According to ML-r2SCAN+rVV10, amorphous Zr0.69Ta0.24Hf0.07Ox (remark: a learned potential made the glass) has a formation energy of -3.51 eV/atom.

According to ML-r²SCAN, Ti8ZnAl7 [Pm-3m] has a bulk modulus of 117 GPa.